formula	space group	functional	predicted E_gap with SO coupling [eV]
CaSrPt2P2	P-3m1	ML-r²SCAN	0.0
NaRbGeN2	Cm, #8	ML-HSE06	2.9
RbYS4	P4/nbm, #125	ML-HSE06	2.0
Y8SnBi3S4	R-3m	ML-r2SCAN+rVV10	0.0
AlNbF6	R-3, #148	ML-HSE06	2.3
CsKLa2Si2O8	P21, #4	ML-HSE06	6.3
PaOSI	R3m, #160	ML-r2SCAN+rVV10	0.9
Bi2ZnF11	Ibam	ML-r2SCAN+U	0.0
Ba2PdAu4Sb3	P-4m2, #115	ML-r2SCAN+rVV10	0.0
Ag4ZrBi	Immm, #71	ML-r²SCAN	0.0
AgV2F11	I4/mcm	ML-HSE06	2.8
LaPtScO6	P42nm, #102	ML-HSE06	1.0